According to an ML model of a dielectric-dependent hybrid with spin–orbit coupling, the β-In0.5Al0.5GaO3/β-Al0.5In0.25Ga1.25O3 heterojunction, coherently strained to (−201)-oriented β-In0.25Ga1.75O3 (remark: this method failed a lab check) has a VBM of the first layer relative to the second layer of 0.19 eV.
According to ML-DFT (r2SCAN), Ag5CoSc2 in R-3 has a Drude plasma frequency of 2.93 eV.
At the ML-r²SCAN+rVV10 level, a-Sr–C–O–H (72 at.% Sr, 6 at.% C, 7 at.% O and 15 at.% H, mass density 2.217 g cm⁻³) (remark: a learned potential made the glass) shows an energy of formation of -0.42 eV/atom.
According to an ML model of the study of adsorption in HSE06+D4 (starting from r²SCAN's structures), the (101) facet of SnPtSc in Pnma has a ΔE_S* (HSE06+D4) of -2.25 eV.
At the ML-DFT (r2SCAN) level, Cr4AgSc3 in R-3m shows a Drude plasma frequency of 2.78 eV.
At the ML-r²SCAN+rVV10 level, R-3m RbHoSe2(10-11) on P63mc BeO(10-10) (remark: this method failed a lab check) shows an interfacial work of separation of 0.41 J/m2.
At the ML model of a dielectric-dependent hybrid with spin–orbit coupling level, the β-Al1.25In0.5Ga0.25O3/β-Ga1.25Al0.75O3 heterojunction, coherently strained to (−201)-oriented β-AlGaO3 (remark: this method failed a lab check) shows a CBM of the second layer relative to the first layer of 0.08 eV.
According to ML-DFT (r2SCAN), Sr2GaSbO6 in Fm-3m has a conduction-band effective mass of 0.241 m_e.